Y2MnAuC [P4/mmm]
functional: ML-r2SCAN
luminous transmittance of a 10 nm thick film: 35 %